Approximate values: calculated results with some random noise added.

When strontium incorporated on the hafnium sublattice adjacent to scandium incorporated on the hafnium sublattice in HfO2 (Pca21) (remark: the host may rearrange around Sc_Hf–Sr_Hf(+2); the host may rearrange around Sc_Hf–Sr_Hf(+1)) is treated with approximate HSE, the Ec − ε(1+/2+) is about 5.2 eV.
The approximate HSE result for the Ec − ε(0/1+) of interstitial oxygen in beta-Ga2O3 (C2/m) is about 2.70 eV.
Approximate HSE | Ca on Al's site next to Ti on Al's site in alpha-Al2O3 (R-3c) | Ec − ε(2-/1-) | 1.18 eV
With exchange and correlation described by approximate HSE, the Ec − ε(2-/1-) for zinc incorporated on the tin sublattice adjacent to zinc incorporated on the tin sublattice in rutile SnO2 (remark: the host may rearrange around Zn_Sn–Zn_Sn(-1); the host may rearrange around Zn_Sn–Zn_Sn(-2)) is about 1.7 eV.
[approximate HSE] The Ec − ε(2-/0) for C on O's site next to S on O's site in beta-Ga2O3 (C2/m) (remark: at or just beyond a band edge in HSE06) is -0.2 eV.
The Ec − ε(1-/0) for magnesium incorporated on the gallium sublattice adjacent to arsenic incorporated on the nitrogen sublattice in GaN (remark: As_N–Mg_Ga can rearrange into a lower defect), according to approximate HSE, is 1.3 eV.
In approximate HSE, the Ec − ε(2-/1-) associated with niobium incorporated on the zirconium sublattice adjacent to gallium incorporated on the zirconium sublattice in monoclinic ZrO2 is 0.5 eV.
Density functional theory with approximate HSE puts the Ec − ε(1+/2+) for a vacancy on the hafnium sublattice adjacent to phosphorus incorporated on the silicon sublattice in hafnon (HfSiO4) (remark: the host may rearrange around P_Si–v_Hf(+2); the host may rearrange around P_Si–v_Hf(+1); P_Si–v_Hf can rearrange into a lower defect) at 6.74 eV.
Note that the approximate HSE Ec − ε(1-/0) for oxygen incorporated on the sulfur sublattice adjacent to carbon incorporated on the sulfur sublattice in molybdenite (MoS2) (P63/mmc) (remark: C_S–O_S(0) has its parts in two layers; C_S–O_S(-1) has its parts in two layers) is 0.4 eV.
The approximate HSE prediction for the Ec − ε(0/1+) of Al on Ga's site next to Zn on Ga's site in β-Ga2O3 (C2/m) is 3.39 eV.
This section concerns silicon incorporated on the aluminum sublattice adjacent to silicon incorporated on the aluminum sublattice in alpha-Al2O3 (R-3c), whose Ec − ε(2-/2+) in approximate HSE is 1.30 eV.
Property: Ec − ε(0/1+); system: Nb on Sn's site next to a vacancy of O in rutile SnO2 (P42/mnm) (remark: at or just beyond a band edge in HSE06); approximate HSE value: -0.4 eV.
Density functional theory with approximate HSE puts the Ec − ε(3-/2-) for B on Si's site next to C on Si's site in β-Si3N4 (P63/m) at about 1.1 eV.
For yttrium incorporated on the zirconium sublattice adjacent to germanium incorporated on the zirconium sublattice in m-ZrO2, approximate HSE gives the Ec − ε(3-/1-) as about 0.98 eV.
We report the approximate HSE Ec − ε(2-/1-) for yttrium incorporated on the hafnium sublattice adjacent to nitrogen incorporated on the oxygen sublattice in HfSiO4 (I41/amd) as about 4.03 eV.
Turning to a vacancy on the boron sublattice adjacent to a nitrogen antisite on the boron site in hexagonal BN, the approximate HSE Ec − ε(2-/1-) amounts to 1.43 eV.
At the approximate HSE level, the Ec − ε(2-/1-) for a vacancy on the oxygen sublattice adjacent to fluorine incorporated on the oxygen sublattice in monoclinic HfO2 is 0.59 eV.
